Neural-network predictions for known or invented materials:

ML-r²SCAN gives Ni4TiAs2 [P42/mnm, no. 136] a stiffness coefficient c44 of 67.2 GPa.
ML-r²SCAN predicts that ThGe4Ga4Al4 [I4/mmm, no. 139] has a stiffness coefficient c44 of 29.6 GPa.
ML-r²SCAN gives Ca8Co2Ba [Pm, no. 6] a stiffness coefficient c44 of 9.4 GPa.
ML-r²SCAN predicts that ZnMnMgGa [F-43m, no. 216] has a stiffness coefficient c44 of 64.1 GPa.
ML-r²SCAN predicts that SnZn2V4Fe [P4/mmm, no. 123] has a stiffness coefficient c44 of 89.6 GPa.
ML-r²SCAN gives Sn4Au [P4/nbm, no. 125] a stiffness coefficient c44 of 9.4 GPa.
ML-r²SCAN predicts that Ta3Hf9Tm4N5 [I4/mmm, no. 139] has a stiffness coefficient c44 of 84.3 GPa.
ML-r²SCAN gives EuNaGeTeS6 [P63/m, no. 176] a stiffness coefficient c44 of 14.4 GPa.
ML-r²SCAN gives Cu4GaGdTbS [Fm-3m, no. 225] a stiffness coefficient c44 of 35.8 GPa.
ML-r²SCAN predicts that LaSe2 [P21/c, no. 14] has a stiffness coefficient c44 of 40.2 GPa.
ML-r²SCAN gives WNaSbO6 [Imma, no. 74] a stiffness coefficient c44 of 84.7 GPa.
ML-r²SCAN gives Ni5Cr3EuBa2N2 [Cmcm, no. 63] a stiffness coefficient c44 of 32.0 GPa.
ML-r²SCAN+U predicts that Rh2TlO6 [P-31m, no. 162] has a stiffness coefficient c44 of 37.7 GPa.
ML-r²SCAN predicts that Li3PO4 [P-43m, no. 215] has a stiffness coefficient c44 of 51.9 GPa.
ML-r²SCAN gives Ni15MnSb4 [P4/mmm, no. 123] a stiffness coefficient c44 of 89.3 GPa.
ML-r²SCAN predicts that ZnCa4Ge3 [Pmm2, no. 25] has a stiffness coefficient c44 of 31.4 GPa.
ML-r²SCAN+rVV10 predicts that C15H10O6Zn [P2/c] has a stiffness coefficient c44 of 10.6 GPa.
ML-r²SCAN predicts that Cr2RhIr [Pmm2] has a stiffness coefficient c44 of 113.4 GPa.
ML-r²SCAN predicts that MoZnO4 [P21/c, no. 14] has a stiffness coefficient c44 of 24.2 GPa.
ML-r²SCAN predicts that YNb2Co9 [C2/m] has a stiffness coefficient c44 of 58.2 GPa.
ML-r²SCAN predicts that MgPd2F8 [Cmmm] has a stiffness coefficient c44 of 18.8 GPa.
ML-r²SCAN predicts that Sc2Cr2Si2C [C2/m] has a stiffness coefficient c44 of 103.7 GPa.
ML-r²SCAN gives Hf2AuNi3 [P4/mmm, no. 123] a stiffness coefficient c44 of 68.2 GPa.
ML-r²SCAN predicts that AgMg2Sr3 [Pbam, no. 55] has a stiffness coefficient c44 of 13.6 GPa.